Estimated by a model fitted to DFT

We ran estimated r2SCAN+rVV10 on Nb(111) (Im-3m) on a Bi₄Se₃(0001) (R-3m) substrate and found that its interface separation energy is 2.88 J/m².
We ran estimated r2SCAN+rVV10 on Al(100) (Fm-3m) on a TaNi₂(112) (I4/mmm) substrate and found that its interface separation energy is 4.59 J/m².
We ran estimated r2SCAN+rVV10 on PtGe₂(110) (Pnnm) on a BaSe₃(100) (P-42₁m) substrate (remark: this method failed a lab check: work of separation) and found that its interface separation energy is 0.76 J/m².
We ran estimated r2SCAN+rVV10 on Pd₄Se(001) (P-42₁c) on a Sr₂B₂O₅(001) (P2₁/c) substrate (remark: this method failed a lab check: work of separation) and found that its interface separation energy is 1.1 J/m².
We ran estimated r2SCAN+rVV10 on Im-3m Ir3Ge7(100) on Fm-3m CsF(100) (remark: this method failed a lab check: work of separation) and found that its interface separation energy is 0.47 J/m².
When I4/mcm TiSb2(101) on C2/m MgMoO4(110) is calculated with estimated r2SCAN+rVV10 (remark: this method failed a lab check: work of separation), the interface separation energy is 0.66 J/m².
We ran estimated r2SCAN+rVV10 on P6/mmm LaZn5(11-21) on C2/m Nb2Se(001) and found that its interface separation energy is 1.49 J/m².
When RhSi(110) (P2₁3) on a Li₃Sb(110) (Fm-3m) substrate is calculated with estimated r2SCAN+rVV10 (remark: this method failed a lab check: work of separation), the interface separation energy is 1.6 J/m².
We ran estimated r2SCAN+rVV10 on WP₂(010) (Cmc2₁) on an YCo₅(10-10) (P6/mmm) substrate and found that its interface separation energy is 3.56 J/m².
We ran estimated r2SCAN+rVV10 on Fm-3m PbS(111) on R-3m RbLaSe2(11-20) and found that its interface separation energy is 0.51 J/m².
We ran estimated r2SCAN+rVV10 on ZrAl₃(001) (I4/mmm) on an YB₂(11-20) (P6/mmm) substrate and found that its interface separation energy is 2.71 J/m².
We ran estimated r2SCAN+rVV10 on C2/m TaAs2(10-1) on C2/m Ni3Sn4(001) and found that its interface separation energy is 1.47 J/m².
When LaCu₂(10-10) (P6/mmm) on a Ge(111) (Fd-3m) substrate is calculated with estimated r2SCAN+rVV10 (remark: this method failed a lab check: work of separation), the interface separation energy is 2.34 J/m².
We ran estimated r2SCAN+rVV10 on Cu(111) (Fm-3m) on a MgAl₂Se₄(0001) (R-3m) substrate (remark: this method failed a lab check: work of separation) and found that its interface separation energy is 0.5 J/m².
When RbCl(100) (Fm-3m) on a TaON(11-1) (P2₁/c) substrate is calculated with estimated r2SCAN+rVV10, the interface separation energy is 0.44 J/m².
When Ir₃Si₄(100) (Pnma) on a SrBi₂Ta₂O₉(100) (Cmc2₁) substrate is calculated with estimated r2SCAN+rVV10 (remark: this method failed a lab check: work of separation), the interface separation energy is 2.25 J/m².
When Mg₂Sn(110) (Fm-3m) on a BaSnO₃(110) (Pm-3m) substrate is calculated with estimated r2SCAN+rVV10, the interface separation energy is 1.84 J/m².
When Pnma SrCO3(100) on R-3 ZnPtF6(01-12) is calculated with estimated r2SCAN+rVV10, the interface separation energy is 0.77 J/m².
We ran estimated r2SCAN+rVV10 on BaAgP(10-10) (P6₃/mmc) on a SrBi₂O₄(100) (C2/m) substrate and found that its interface separation energy is 0.36 J/m².
When Cmcm YSi(010) on Pbcn Mo2C(111) is calculated with estimated r2SCAN+rVV10, the interface separation energy is 2.93 J/m².
When C2/m Nb2Se(100) on Pnma Cr3C(010) is calculated with estimated r2SCAN+rVV10, the interface separation energy is 3.52 J/m².
When Al(111) on Li2SiO3(100) (lithium metasilicate structure) is calculated with estimated r2SCAN+rVV10 (remark: this method failed a lab check: a work of adhesion's change between two substrates), the work of interfacial separation per unit area is 0.47 J/m².
When P-3m1 CaMg2N2(0001) on F-43m BP(111)B is calculated with estimated r2SCAN+rVV10, the interface separation energy is 2.73 J/m².
When LaNi₂(110) (Fd-3m) on a BaF₂(110) (Fm-3m) substrate is calculated with estimated r2SCAN+rVV10 (remark: this method failed a lab check: work of separation), the interface separation energy is 0.96 J/m².
When TbMg(110) (Pm-3m) on a TiSi₂(021) (Cmcm) substrate is calculated with estimated r2SCAN+rVV10, the interface separation energy is 2.47 J/m².
When TaN(11-20) (P-6m2) on a PdHg(101) (P4/mmm) substrate is calculated with estimated r2SCAN+rVV10, the interface separation energy is 2.63 J/m².
We ran estimated r2SCAN+rVV10 on Y₅Si₃(0001) (P6₃/mcm) on a KLaS₂(0001) (R-3m) substrate (remark: this method failed a lab check: work of separation) and found that its interface separation energy is 1.05 J/m².
We ran estimated r2SCAN+rVV10 on Ir(100) (Fm-3m) on a HfO₂(100) (Pca2₁) substrate (remark: this method failed a lab check: work of separation) and found that its interface separation energy is 1.9 J/m².
We ran estimated r2SCAN+rVV10 on GdNbO₄(010) (C2/c) on an YF₃(101) (Pnma) substrate and found that its interface separation energy is 0.88 J/m².
When MoP₂(021) (Cmc2₁) on an Y₂C(0001) (R-3m) substrate is calculated with estimated r2SCAN+rVV10, the interface separation energy is 2.62 J/m².
When YPt₂(111) (Fd-3m) on a CeO₂(110) (Fm-3m) substrate is calculated with estimated r2SCAN+rVV10 (remark: this method failed a lab check: work of separation), the interface separation energy is 2.49 J/m².
We ran estimated r2SCAN+rVV10 on Rh₂P(110) (Fm-3m) on a SrSnO₃(001) (Pnma) substrate (remark: this method failed a lab check: work of separation) and found that its interface separation energy is 1.62 J/m².